Estimates, from a fitted model

Each compound, then its ML-estimated bandgap [electron-volts]
YV2RuO8 is 1.40
EuLa2S3.9Te0.1 is 1.75
ZnSe0.9O0.1 is 2.36
Tl5Cd2I4Br5 is 2.89
Cs0.92Na0.08 is 3.19
Y3Au0.92Lu0.08O6 is 2.71
CdP1.9Ni0.1 is 1.30
ZnTi2N2O10 is 3.28
Na2Hg3Ge2Te8 is 0.94
Co0.8Cr0.2S2 is 0.31
Sc2Mg3O6 is 5.87
Cu2AgPSe4 is 1.44
Sn0.12Ca0.88Se is 2.74
KSbP2O6 is 4.16
Zr0.9Hf0.1O2 is 5.23
CaAg2BaSe4 is 1.34
SnGaAsSe is 0.74
TlP2Se6Br is 1.94
AgIn0.97Ga0.03Se2 is 1.29
BaSiSb2 is 0.79
CsPbI0.62Br2.38 is 2.28
Rb0.95Cs0.05Ag5Te3 (P4/nbm) is 0.64
Ru0.25Ir0.75S1.96 is 0.76
Co2.6Ni0.4O4 is 1.32